Approximate values: calculated results with some random noise added.

For cubic Li$_{2}$Te(110)/cubic Gd$_{2}$O$_{3}$(110) (remark: 4f levels left out), the approximate r2SCAN+rVV10 with HSE06 band edges ΔE$_{c}$ (Li$_{2}$Te relative to Gd$_{2}$O$_{3}$) is 0.11 eV.
For a system consisting of Fm-3m HfO2(110) on F-43m BeTe(110), the approximate r2SCAN+rVV10 with HSE06 band edges ΔE$_{c}$ (HfO$_{2}$ relative to BeTe) is 0.83 eV.
The approximate r2SCAN+rVV10 with HSE06 band edges ΔE$_{c}$ (SrSb$_{2}$O$_{6}$ relative to Ga$_{2}$AsP) for trigonal SrSb$_{2}$O$_{6}$(10$\bar{1}$2)/tetragonal Ga$_{2}$AsP(001) [zincblende (100)] is about -0.23 eV.
The table lists the approximate r2SCAN+rVV10 with HSE06 band edges ΔE$_{c}$ (SrMg$_{2}$N$_{2}$ relative to B$_{6}$As) for trigonal SrMg$_{2}$N$_{2}$(0001)/rhombohedral B$_{6}$As(0001) as 0.2 eV.
The ΔE$_{c}$ (LaRhO$_{3}$ relative to MoS$_{2}$) obtained with approximate r2SCAN+rVV10 with HSE06 band edges for orthorhombic LaRhO$_{3}$(110)/hexagonal MoS$_{2}$(0001) is 0.7 eV.
For hexagonal MoTe$_{2}$(0001)/rhombohedral KErS$_{2}$(0001) (remark: 4f levels left out), we find the approximate r2SCAN+rVV10 with HSE06 band edges ΔE$_{c}$ (MoTe$_{2}$ relative to KErS$_{2}$) to be -2.51 eV.
Approximate r2SCAN+rVV10 with HSE06 band edges | cubic InP(110)/orthorhombic InS(010) | ΔE$_{c}$ (InP relative to InS) | -0.64 eV
